Machine-learning estimates, not calculations

According to estimated HSE06, the nearest-neighbour configuration of Nb at a site normally held by Ga and substitutional Ti on the Ga site in wurtzite GaN in P63mc (remark: shallow levels aren't counted) has a +1/0 level, VBM-referenced of 2.77 eV. According to estimated HSE06, the first-neighbour pair formed by substitutional Sb on the Al site and Mg on the Al sublattice in θ-Al2O3 (remark: shallow levels aren't counted) has a location of ε(+1/-1) above the valence band edge of 4.25 eV. At the ML-HSE06 level, one B atom in place of a host Zr atom paired with the Ta-on-Zr substitution at nearest-neighbour distance in monoclinic ZrO2 (remark: shallow levels aren't counted) shows a transition level for +3/+2 relative to the VBM of 0.3 eV. According to surrogate HSE06, the P_C-V_Si complex in 4H-SiC in P63mc (remark: shallow levels aren't counted) has a transition level for +1/0 relative to the VBM of 0.45 eV. According to ML-HSE06, a complex of F incorporated on the O sublattice and interstitial vanadium in anatase titanium dioxide (remark: shallow levels aren't counted) has a (+4/+3) transition level above the valence band of 2.57 eV. According to ML-estimated HSE06, Sb on C's site next to interstitial Li in diamond (remark: shallow levels aren't counted) has a transition level above valence band (+2/+1) of 2.65 eV. At the ML-predicted HSE06 level, the 1NN complex of Nb occupying one Si site with the P-on-Si substitution in α-quartz SiO2 (remark: shallow levels aren't counted) shows a thermodynamic 0/-1 level above the valence band of 6.37 eV. At the ML-predicted HSE06 level, a Mg_Ge substitution beside a Cl_O substitution in rutile GeO2 in P42/mnm (remark: shallow levels aren't counted) shows a transition level above valence band (+1/0) of 0.68 eV. At the ML-predicted HSE06 level, Cu substituting for Sn paired with Si occupying one Sn site at nearest-neighbour distance in cassiterite (SnO2) (remark: shallow levels aren't counted) shows a ε(+1/0) above the valence band maximum of 0.56 eV. According to surrogate HSE, a defect pair of a substitutional In dopant and a vanadium interstitial defect in diamond cubic Si in Fd-3m, #227 (remark: shallow levels aren't counted) has a (+/0) donor level above the valence band of 0.85 eV. According to ML-estimated HSE06, Y on In's site next to interstitial C in zinc-blende InP (remark: shallow levels aren't counted) has a (+2/+1) level measured from the valence band maximum of 0.5 eV. According to estimated hybrid DFT (HSE06), a Zr-for-Ga substitution paired with vanadium in an interstitial position in monoclinic Ga2O3 (remark: shallow levels aren't counted) has a triple donor level (3+/2+) above Ev of 2.75 eV. At the estimated HSE06 level, one O atom in an interstitial position with the Ta-on-B substitution as its nearest neighbour in cubic BAs in F-43m (remark: shallow levels aren't counted) shows a ε(+1/0) above the valence band maximum of 1.19 eV. According to surrogate HSE06, the nearest-neighbour configuration of the Sn_Si substitutional defect and the Ti_Hf substitutional defect in HfSiO4 in I41/amd (remark: shallow levels aren't counted) has a transition level for 0/-1 relative to the VBM of 3.78 eV. According to ML-predicted HSE06, the Be_i-N_i pair in zinc-blende SiGe (an ordered alloy) (remark: shallow levels aren't counted) has a +1/-1 level, VBM-referenced of 0.83 eV. According to surrogate HSE06, Fe at an interstitial site directly beside the N_O substitutional defect in monoclinic HfO2 (remark: shallow levels aren't counted) has a 0/-1 thermodynamic level (from VBM) of 3.98 eV. At the ML-HSE06 level, the V_Zn-Li_i complex in wurtzite ZnO (remark: shallow levels aren't counted) shows a E(0/-1) − E_VBM of 0.41 eV. According to ML-estimated HSE06, the As_Be substitutional defect with one In atom in place of a host Be atom as its nearest neighbour in wurtzite BeO (remark: shallow levels aren't counted) has a ε(+4/+3) referenced to the valence band edge of 1.6 eV. According to estimated HSE06, the nearest-neighbour pair of Fe occupying one Ti site and the N-on-O substitution in tetragonal SrTiO3 (remark: shallow levels aren't counted) has a transition level for +3/+1 relative to the VBM of 1.53 eV. According to ML-predicted HSE06, Cl on S's site next to F on S's site in bulk 2H-MoS2 (remark: shallow levels aren't counted) has a transition level above valence band (0/-1) of 1.39 eV. At the ML-HSE06 level, the first-neighbour pair formed by the Y_Ca substitutional defect and the Se_F substitutional defect in fluorite CaF2 (remark: shallow levels aren't counted) shows a +1/0 ionization level above the VBM of 3.59 eV. According to estimated HSE06, La replacing a Sc atom paired with a N interstitial in C-type Sc2O3 (remark: shallow levels aren't counted) has an energy of the 0/-1 transition above the valence band top of 2.61 eV. At the ML-HSE06 level, an empty Ga lattice site and Ca on the In sublattice side by side in InGaZnO4 in P2/m (an ordered alloy) (remark: shallow levels aren't counted) shows a ε(-3/-4) above the valence band maximum of 2.14 eV. At the ML-estimated HSE06 level, P at a site normally held by Al paired with the Na_Al substitutional defect at nearest-neighbour distance in zinc-blende AlAs in F-43m (remark: shallow levels aren't counted) shows a (-1/-2) level measured from the valence band maximum of 1.86 eV. According to ML-HSE06, the 1NN complex of the Sc-on-La substitution with Hf at a site normally held by La in hexagonal La2O3 in P-3m1 (remark: shallow levels aren't counted) has a location of ε(+1/-1) above the valence band edge of 4.88 eV. According to ML-estimated HSE06, a complex of a Ge_Y substitution and In on the Y site in C-type Y2O3 (remark: shallow levels aren't counted) has an energy of the +2/+1 transition above the valence band top of 0.4 eV. According to surrogate HSE06, Te occupying one O site in the first coordination shell of the Ni interstitial in MgO in Fm-3m (remark: shallow levels aren't counted) has a thermodynamic +4/+3 level above the valence band of 0.55 eV. According to ML-HSE06, substitutional Ag on the W site with Se occupying one S site as its nearest neighbour in 2H-WS2 in P63/mmc (remark: shallow levels aren't counted) has an energy of the 0/-1 transition above the valence band top of 0.4 eV. According to estimated HSE06, the 1NN complex of Se on the N sublattice with interstitial Li in BN in F-43m (remark: shallow levels aren't counted) has a transition level above valence band (+2/0) of 4.09 eV. At the ML-HSE06 level, a Ni interstitial beside a Ga_Al substitution in wurtzite AlN (remark: shallow levels aren't counted) shows a (+1/0) level measured from the valence band maximum of 2.55 eV. At the ML-predicted HSE06 level, a nearest-neighbor pair of a Te atom occupying an O site and a Sc atom occupying a Hf site in HfZrO4 in Pc (an ordered alloy) (remark: shallow levels aren't counted) shows an energy of the -1/-3 transition above the valence band top of 5.37 eV. According to ML-HSE06, the P_O-Cu_i complex in bixbyite In2O3 (remark: shallow levels aren't counted) has a ε(+6/+4) − E_V of 1 eV.